Output of a DFT surrogate:

formula	theory	shortest distance across [Å]
hexagonal ZnS (10-10) [4H polytype] with a CuSbS2 (001) overlayer	ML-r2SCAN+rVV10	2.29
ZnGeN2 (010) with a NbP (001) overlayer	ML-r2SCAN+rVV10	2.06
Al4CO4 (110) with an Y2C (0001) overlayer	ML-r2SCAN+rVV10	2.27
V6C5 (0001) with a Sc4C3 (100) overlayer	ML-r2SCAN+rVV10	1.83